Approximate values: calculated results with some random noise added.

For a system consisting of substitutional Tl on Ge or Si sites at the Ge/Si(110) interface (1.59×10¹⁴ per cm²), the approximate r²SCAN E(impurity at interface) − E(impurity in bulk Ge) is about 0.03 eV.
Next is the amorphous P0.9Y0.1O2.4/gallium nitride interface (remark: a learned potential made the glass; this method failed a lab check: barrier for electrons), where approximate r2SCAN with hybrid band edges puts the conduction-band offset ΔEc (barrier for electrons) at 4.92 eV.
[approximate r2SCAN+rVV10 with HSE06 band edges] The valence-band edge of In2Se3-oct above that of HfSe3 for 1L-hafnium triselenide/1L-In2Se3-oct (remark: unreliable, as it has next to no gap; this method failed a lab check: barrier for holes) is about -1.0 eV.
If approximate r2SCAN (VASP, unrelaxed) is used for phosphorus incorporated interstitially in an amorphous Ti0.50Si0.50 film contacting Si (site 3 of sample 6, with 1 titanium and 4 silicon neighbors), the resulting change in n-type Schottky barrier height is about -0.1 eV.
Q: What is the approximate HSE06 Eb (Fermi energy at the valence band edge, isolated defects minus complex) for a Ca–Zn defect pair (Ca_Ga–Zn_Ga) in wurtzite gallium nitride (#186) (remark: the host may rearrange around Ca_Ga–Zn_Ga(+1))? A: 1.06 eV.
Approximate r²SCAN predicts the grain boundary segregation free energy for K in the Ag matrix (T = 550 K) to be about -0.98 eV.
We consider 1L-boron nitride/1L-PtTeSe (remark: this method failed a lab check: barrier for holes), for which the approximate r2SCAN+rVV10 with HSE06 band edges valence-band edge of PtTeSe above that of BN is 1.04 eV.
For reference, the approximate r²SCAN energy with respect to the main interfacial site when replacing Ge in the germanium interior for N in place of Ge at the interface of GaAs on Ge(110) (1.46×10¹⁴ per cm²) is 0.37 eV.
